Surrogate-model predictions

Compound & Functional & Remark & Interfacial work of separation [J m⁻²] \\
\hline
tetragonal TiAl$_3$(101) grown on trigonal BaMg$_2$Bi$_2$(10$\bar{1}$1) & ML-estimated r²SCAN+rVV10 & this method failed a lab check: work of separation & 1.25 \\
tetragonal Sn(101) grown on trigonal MgAl$_2$C$_2$(0001) & ML-estimated r²SCAN+rVV10 & this method failed a lab check: work of separation & 1 \\
Ga(010) deposited on WO$_3$(001) & ML-estimated r²SCAN+rVV10 & this method failed a lab check: a work of adhesion's change between two substrates & 0.87 \\
orthorhombic Pt$_3$Ge$_2$(101) grown on trigonal CaI$_2$(0001) & ML-estimated r²SCAN+rVV10 & this method failed a lab check: work of separation & 0.33 \\
Pm-3m TbHg(110) on Pm-3n Nb3Sn(110) & ML-estimated r²SCAN+rVV10 & - & 3.08 \\
B2 PrMg(100) grown on hexagonal NbB$_2$(0001) & ML-estimated r²SCAN+rVV10 & - & 3.77 \\
P6/mmm AlB2(0001) on P63/mmc Ti2AlN(0001) & ML-estimated r²SCAN+rVV10 & - & 6.99 \\
cubic BeS(100) grown on InSe(0001) [P6$_3$/mmc] & ML-estimated r²SCAN+rVV10 & - & 0.34 \\
Sr(111) deposited on B-terminated VB$_2$(0001) & ML-estimated r²SCAN+rVV10 & this method has passed no lab check, and failed one on pairs that react & 2.94 \\
cubic CsPbF$_3$(100) grown on tetragonal TmOI(001) & ML-estimated r²SCAN+rVV10 & - & 0.23 \\
fcc Al(111) grown on tetragonal SrNb$_4$O$_6$(001) & ML-estimated r²SCAN+rVV10 & - & 0.94 \\
cubic RhSi(100) grown on fcc Cu(100) & ML-estimated r²SCAN+rVV10 & - & 2.92 \\
orthorhombic Si$_2$N$_2$O(010) grown on cubic InSb(100) & ML-estimated r²SCAN+rVV10 & - & 1.22 \\
tetragonal Hf$_2$Si(101) grown on orthorhombic CuTe(001) & ML-estimated r²SCAN+rVV10 & - & 1.51 \\
rhombohedral SrSn$_2$As$_2$(0001) grown on rhombohedral Ge$_4$As$_2$Te$_7$(0001) & ML-estimated r²SCAN+rVV10 & this method failed a lab check: work of separation & 0.45 \\
orthorhombic BaSiO$_3$(001) grown on orthorhombic AlInN$_2$(110) [wurtzite (10-10)] & ML-estimated r²SCAN+rVV10 & - & 1.64 \\
cubic Ba$_3$SnO(111) grown on trigonal Co$_2$AlSi$_2$(0001) & ML-estimated r²SCAN+rVV10 & - & 2.06 \\
Zn(0001) deposited on TiO2-terminated SrTiO$_3$(001) & ML-estimated r²SCAN+rVV10 & this method failed a lab check: a work of adhesion's change between two substrates & 0.69 \\
cubic ScS(100) grown on cubic Cu$_3$Au(100) & ML-estimated r²SCAN+rVV10 & - & 1.62 \\
P3121 GeO2(01-11) on Fm-3m K2Te(110) & ML-estimated r²SCAN+rVV10 & - & 1.24 \\
Ga(010) deposited on Sr-terminated SrZrO$_3$(101) & ML-estimated r²SCAN+rVV10 & this method failed a lab check: a work of adhesion's change between two substrates & 0.86 \\
half-Heusler LiZnN(110) grown on trigonal SiO$_2$(01$\bar{1}$1) & ML-estimated r²SCAN+rVV10 & - & 2.08 \\
Fd-3m MgCu2(111) on Im-3m Na(110) & ML-estimated r²SCAN+rVV10 & - & 1.39 \\
Pnma BaBr2(100) on Fm-3m Tl2PtCl6(100) & ML-estimated r²SCAN+rVV10 & - & 0.19 \\